Machine-learning estimates, not calculations

According to ML-estimated HSE06, Fe on Hf's site next to N on O's site in o-HfO2 (Pca21) (remark: shallow levels aren't counted) has a +2/+1 charge-state transition energy above the VBM of 1.9 eV.